ML-r²SCAN+rVV10 with HSE06 band edges gives P63/mmc Sc2O2S(0001) on Fd-3m ZnGa2O4(111) a valence offset (film less substrate) of 1.25 eV.
an ML model of a dielectric-dependent hybrid + spin-orbit coupling gives the AgTaO₃/LaAl₀.₂₅Ga₀.₇₅O₃ heterojunction, (001) orientation, at the in-plane lattice constant of Sr₀.₅Pb₀.₅Zr₀.₂₅Ti₀.₇₅O₃ (remark: this method failed a lab check) an electron barrier from the first layer into the second of 1.83 eV.
ML-r²SCANh gives LiSiBO₄ (space group Pc, No. 7) an electronic permittivity of 2.58.
ML-r²SCAN with HSE06 band edges gives YB₁₂ on a CdS(0001) substrate (remark: this method failed a lab check) an electron barrier of -0.14 eV.
ML-r²SCAN+rVV10 predicts that amorphous Te₀.₈Sb₀.₁₃Ge₀.₀₇ (remark: a learned potential made the glass) has a formation energy of 0.07 eV/atom.
ML-HSE06 with spin-orbit coupling where it matters, averaged at 300 K, over all directions predicts that ordered KIn₀.₅Ga₀.₅S₂ (space group C2/c, No. 15) (carriers: holes) has a mean hole mass in HSE06 of 1.43 mₑ.
ML-r²SCAN+U gives MgMnSi₄O₁₀ (space group P4/ncc, No. 130) a formation energy of -2.96 eV/atom.
ML-DFT-HSE06 gives the arsenic self-interstitial (Asᵢ) in Ag₂Te₂As₂Rh₂S₁₃ (space group P1̄, No. 2) (remark: further charges may be stable) a transition level above valence band (+1/0) of 0.93 eV.
ML-DFT-r2SCAN gives largely disordered Ti₃Ni/a-HfSiO₄, with 7 interfacial O atoms per nm² (remark: a learned potential made the glass) a unrelaxed work of separation of 2.42 J/m².
ML-DFT-r2SCAN predicts that amorphous Al51Ni25Lu14Mg10 (remark: a learned potential made the glass; the modulus is about 15% above a fully relaxed glass's) has a Young's modulus of 102 GPa.
ML-DFT-r2SCAN predicts that Sr₆Zn₃Ni₂Pd (space group Cmm2, No. 35) has an estimated band gap of 0.00 eV.
ML-r²SCAN+rVV10 gives Y₂TeSe₂ (space group C2/m, No. 12) (remark: without LO-TO splitting) a highest zone-center phonon frequency of 213 cm-1.
ML-r²SCAN with HSE06 band edges predicts that magnesium substituting for copper (MgCu) in cuprite (Cu₂O) (remark: further charges may be stable) has a transition level above valence band (+1/0) of 1.66 eV.
ML-DFT-r2SCAN predicts that amorphous SiO2/HfO2 with an oxide layer of 50% Dy and 50% Po (remark: a learned potential made the glass; this method failed a lab check; the HfO2 is largely crystalline) has a threshold shift of -0.721 V.
ML-HSE06 + spin-orbit coupling predicts that the InP/AlAsSb (25% Sb) heterojunction, (110) orientation, at the in-plane lattice constant of InP (remark: this method failed a lab check) has an electron barrier from the first layer into the second of 0.54 eV.
ML-r²SCAN+rVV10 gives amorphous Nb49B39N12 at 2.664 g/cm³ (remark: a learned potential made the glass) a formation energy of -0.37 eV/atom.
ML-r²SCAN+rVV10 predicts that cubic GeTe(100) on tetragonal SrAu₂O₄(110) (remark: this method failed a lab check) has a work of separation of 2.12 J/m².
ML-DFT-r2SCAN gives a dilute As solute in Mo (space group Im-3m) a heat of solution from its element of 0.46 eV.
ML-DFT-r2SCAN predicts that La₃Y₂Ga₅Cu₅ (space group P3̄, No. 147) has a bulk modulus of 73 GPa.
an ML model of a learned potential predicts that amorphous Al₀.₃₅Nb₀.₂₈Sc₀.₂₁Si₀.₁₆O₁.₈₆ has a density of 3.72 g/cm³.
ML-r²SCAN+rVV10 gives tetragonal NbAs(103) on rhombohedral CaCO₃(0001) (remark: this method failed a lab check) a work of separation of 0.58 J/m².
ML-r²SCAN+rVV10 gives BaCaHgTe₃ (space group R3, No. 146) a formation energy of -1.36 eV/atom.
ML-r²SCAN+rVV10 predicts that Nb₃TeBr₇ (space group P3m1, No. 156) has a mean electron effective mass of 2.61 m_e.
ML-DFT-r2SCAN predicts that a (111)-oriented MoNi₂Rh surface (space group Pmm2, No. 25) has a work function of 4.80 eV.